ML-DFT-r2SCAN gives CrHfEr(110) in I4mm a WF of 3.69 eV.
an ML model of a dielectric-dependent hybrid with spin–orbit coupling gives a CaSnₓTi₁₋ₓO₃ (x = 0.25)/Sr₀.₅Pb₀.₅Hf₀.₂₅Ti₀.₇₅O₃ heterostructure, (001) orientation, at the in-plane lattice constant of GdScO₃ (remark: this method failed a lab check) an Ec(Sr₀.₅Pb₀.₅Hf₀.₂₅Ti₀.₇₅O₃) - Ec(CaSn₀.₂₅Ti₀.₇₅O₃) of -0.24 eV.